Estimated by a model fitted to DFT

cubic Ir(110) with a cubic PrCd(100) overlayer; ML-predicted r2SCAN+rVV10; interface separation energy: 4.8 J m-2
Be(0001) deposited on SiC(11−20) (4H structure); ML-predicted r2SCAN+rVV10 (remark: this method failed its lab check); work of interfacial separation per unit area: 2.45 J m-2
trigonal TiSe2(0001) with a cubic Mo3Ga(100) overlayer; ML-predicted r2SCAN+rVV10; interface separation energy: 1.9 J m-2
cubic Ge(100) with a cubic Ir(111) overlayer; ML-predicted r2SCAN+rVV10 (remark: this method failed a lab check: work of separation); interface separation energy: 3.08 J m-2
V(110) deposited on LiCl(110) (rock salt structure); ML-predicted r2SCAN+rVV10 (remark: this method failed a lab check: a work of adhesion's change between two substrates); work of interfacial separation per unit area: 0.79 J m-2
orthorhombic Y3TaO7(010) with a cubic LuRh2(100) overlayer; ML-predicted r2SCAN+rVV10 (remark: this method failed a lab check: work of separation); interface separation energy: 2.37 J m-2
Fm-3m PtIn2(110) on Pm-3m HoTl(110); ML-predicted r2SCAN+rVV10; interface separation energy: 2.07 J m-2
Pnnm FeP2(010) on R-3 SbI3(0001); ML-predicted r2SCAN+rVV10; interface separation energy: 0.27 J m-2
rhombohedral Ti8C5(01-12) with a monoclinic Ni3Sn4(001) overlayer; ML-predicted r2SCAN+rVV10; interface separation energy: 2.39 J m-2
orthorhombic Ni2Ge(100) with a cubic TmTl(110) overlayer; ML-predicted r2SCAN+rVV10; interface separation energy: 2.81 J m-2
orthorhombic BaCl2(100) with an orthorhombic Co2Si(001) overlayer; ML-predicted r2SCAN+rVV10 (remark: this method failed a lab check: work of separation); interface separation energy: 0.72 J m-2
TiN(001) deposited on CaMoO4(112) (scheelite structure); ML-predicted r2SCAN+rVV10 (remark: this method failed a lab check: a work of adhesion's change between two substrates); work of interfacial separation per unit area: 0.83 J m-2
hexagonal Hf2S(0001) with a cubic PaN(100) overlayer; ML-predicted r2SCAN+rVV10; interface separation energy: 2.72 J m-2
cubic Li(110) with a tetragonal Zr9S2(101) overlayer; ML-predicted r2SCAN+rVV10; interface separation energy: 1.77 J m-2
cubic Ca3PN(110) with a tetragonal V3B2(201) overlayer; ML-predicted r2SCAN+rVV10 (remark: this method failed a lab check: work of separation); interface separation energy: 1.35 J m-2
orthorhombic Ag3PS4(100) with a cubic Ni(111) overlayer; ML-predicted r2SCAN+rVV10 (remark: this method failed a lab check: work of separation); interface separation energy: 2.04 J m-2